ML-r²SCAN gives Ca(BC4N4)2·3H2O (No. 2) an isotope-pure κ_ph at T = 300 K, averaged over directions (BTE, r2SCAN) of 1.3 W/(m·K).
ML-r²SCAN predicts that C19H16FeOS (No. 1) has an isotope-pure κ_ph at T = 300 K, averaged over directions (BTE, r2SCAN) of 1.7 W/(m·K).
ML-r²SCAN gives KAlTe2 (I-42d) (at 300 K) a lattice thermal conductivity κ_pure of isotopically pure material of 0.6 W/(m·K).
ML-r²SCAN gives ordered ZnSe0.5S0.5 (No. 115) an isotope-pure κ_ph at T = 300 K, averaged over directions (BTE, r2SCAN) of 20 W/(m·K).
ML-r²SCAN gives Ra2BaWO6 (No. 225) (at 300 K) a lattice thermal conductivity κ_pure of isotopically pure material of 1.3 W/(m·K).
ML-r²SCAN+rVV10 predicts that RbAg3Sn4Ge3Si3As12 (No. 1) has an isotope-pure κ_ph at T = 300 K, averaged over directions (BTE, r2SCAN) of 0.8 W/(m·K).
ML-r²SCAN+rVV10 gives Rb6PtTe2 (Immm) (at 300 K) a lattice thermal conductivity κ_pure of isotopically pure material of 0.6 W/(m·K).
ML-r²SCAN predicts that In2TeS4 (I4/m) has an isotope-pure κ_ph at T = 300 K, averaged over directions (BTE, r2SCAN) of 4 W/(m·K).
ML-r²SCAN predicts that La4As4Se9S3 (P21/c) (temperature: 300) has an isotope-pure κ_ph at T = 300 K, averaged over directions (BTE, r2SCAN) of 0.8 W/(m·K).
ML-r²SCAN+U predicts that Sc2Ti5Al6O22 (No. 55) (at 300 K) has a lattice thermal conductivity κ_pure of isotopically pure material of 7 W/(m·K).
ML-r²SCAN+U gives BaLa2CrO5 (No. 71) (at 300 K) a lattice thermal conductivity κ_pure of isotopically pure material of 2.6 W/(m·K).
ML-r²SCAN+U predicts that YGdCe2O6 (No. 11) (at 300 K) has a lattice thermal conductivity κ_pure of isotopically pure material of 2.8 W/(m·K).
ML-r²SCAN+rVV10 gives RbSmSe2 (No. 166) (at 300 K) a lattice thermal conductivity κ_pure of isotopically pure material of 3 W/(m·K).
ML-r²SCAN gives BiInP2S6 (No. 146) (at 300 K) a lattice thermal conductivity κ_pure of isotopically pure material of 1.5 W/(m·K).
ML-r²SCAN gives CuYO2 (No. 139) an isotope-pure κ_ph at T = 300 K, averaged over directions (BTE, r2SCAN) of 14 W/(m·K).
ML-r²SCAN gives PbSi3C4 (No. 215) (at 300 K) a lattice thermal conductivity κ_pure of isotopically pure material of 89 W/(m·K).
ML-r²SCAN+rVV10 predicts that NaBiTeSe (No. 160) (temperature: 300) has an isotope-pure κ_ph at T = 300 K, averaged over directions (BTE, r2SCAN) of 1.2 W/(m·K).
ML-r²SCAN predicts that Ag2CdTiTe2S2 (No. 216) (at 300 K) has a lattice thermal conductivity κ_pure of isotopically pure material of 1.0 W/(m·K).
ML-r²SCAN predicts that Ba3Sr2Cu5Si10O30 (No. 20) (at 300 K) has a lattice thermal conductivity κ_pure of isotopically pure material of 1.3 W/(m·K).
ML-r²SCAN+rVV10 gives orthorhombic MnSb2S4 (at 300 K) a lattice thermal conductivity κ_pure of isotopically pure material of 1.3 W/(m·K).
ML-r²SCAN predicts that CsMoSbO6 (No. 76) (temperature: 300) has an isotope-pure κ_ph at T = 300 K, averaged over directions (BTE, r2SCAN) of 1.6 W/(m·K).
ML-r²SCAN+U gives monoclinic zinc tungstate (at 300 K) a lattice thermal conductivity κ_pure of isotopically pure material of 5 W/(m·K).
ML-r²SCAN gives Bi2GeO5 (No. 36) (at 300 K) a lattice thermal conductivity κ_pure of isotopically pure material of 1.6 W/(m·K).
ML-r²SCAN gives RbMgSb (P63/mmc) (at 300 K) a lattice thermal conductivity κ_pure of isotopically pure material of 2.9 W/(m·K).